Surrogate-model predictions for materials that may not exist (not first-principles results).

Calculations on RbSrPaSe4 (space group I4mm) with ML-r²SCAN+rVV10 yield an electron effective mass in the ab plane of 4.1 m0.

With ML-DFT-r2SCAN, we obtain for Eu3B2S6 (space group C2/c) (at 300 K) a phonon frequency at which cumulative κ<sub>lat</sub> reaches 90% of the total of 73.1 cm^-1.